- Rb3TaTl2Br3Cl9 in Aea2: ML-r²SCAN+rVV10 hole density of states mass 1.90 m_e